Machine-learning estimates, not calculations

Ir(001) on B-ended W2B(001) (CuAl2 structure) by surrogate r2SCAN+rVV10 (remark: this method has passed no lab check, and failed one on pairs that react) => work of separation 5.27 J/m²
SrHg(110) deposited on Rb2Se(110) by surrogate r2SCAN+rVV10 (remark: this method failed a lab check: work of separation) => work of separation 0.74 J/m²
WSi2(110) deposited on HfRu(100) by surrogate r2SCAN+rVV10 => work of separation 4.84 J/m²
Ga(111) deposited on Ti2AlC(0001) by surrogate r2SCAN+rVV10 => work of separation 3.79 J/m²
Th(100) deposited on Nb5N6(0001) by surrogate r2SCAN+rVV10 => work of separation 2.85 J/m²
Ag(111) deposited on NbSe2(0001) by surrogate r2SCAN+rVV10 => work of separation 1.17 J/m²
Nb(111) deposited on WN(10-12) by surrogate r2SCAN+rVV10 => work of separation 5.13 J/m²
Ag(111) deposited on MnGa(001) by surrogate r2SCAN+rVV10 => work of separation 2.49 J/m²
PtGe2(110) deposited on Sr2Nb5O9(001) by surrogate r2SCAN+rVV10 => work of separation 1.22 J/m²
Zr3Si(100) deposited on GaAs(100) by surrogate r2SCAN+rVV10 (remark: this method failed a lab check: work of separation) => work of separation 3.21 J/m²
P6/mmm AlB2(0001) on I4/mcm Fe2B(001) by surrogate r2SCAN+rVV10 => work of separation 4.46 J/m²
WC(10-10) deposited on BeS(110) by surrogate r2SCAN+rVV10 (remark: this method failed a lab check: work of separation) => work of separation 0.96 J/m²
P6/mmm LaCu2(10-11) on P6322 BaAl2O4(0001) by surrogate r2SCAN+rVV10 (remark: this method failed a lab check: work of separation) => work of separation 1.59 J/m²
tetragonal YSi2(001) deposited on CaF2(111) by surrogate r2SCAN+rVV10 (remark: this method failed a lab check: work of separation) => work of separation 0.39 J/m²
TlBiTe2(0001) deposited on PbI2(0001) [4H polytype] by surrogate r2SCAN+rVV10 => work of separation 0.23 J/m²
NiSb(0001) deposited on SmRh(111) by surrogate r2SCAN+rVV10 => work of separation 3.31 J/m²
P63/mmc Be(0001) on Fd-3m Fe3O4(110) by surrogate r2SCAN+rVV10 => work of separation 1.99 J/m²
rhombohedral MoS2(0001) deposited on NaBiO3(0001) by surrogate r2SCAN+rVV10 => work of separation 0.32 J/m²
MoP(10-11) deposited on Sc2Te3(001) by surrogate r2SCAN+rVV10 (remark: this method failed a lab check: work of separation) => work of separation 1.5 J/m²
ErMg(100) deposited on ZnO(10-10) by surrogate r2SCAN+rVV10 (remark: this method failed a lab check: work of separation) => work of separation 2.97 J/m²
Sr3SnO(100) deposited on AlN(10-10) by surrogate r2SCAN+rVV10 (remark: this method failed a lab check: work of separation) => work of separation 1.78 J/m²
Zr5Te4(100) deposited on SiC2N4(110) by surrogate r2SCAN+rVV10 (remark: this method failed a lab check: work of separation) => work of separation 0.7 J/m²
Hf3Ge2(100) deposited on Y2BiO2(101) by surrogate r2SCAN+rVV10 => work of separation 2.66 J/m²
Ni2B(211) deposited on YSe(100) by surrogate r2SCAN+rVV10 => work of separation 2.26 J/m²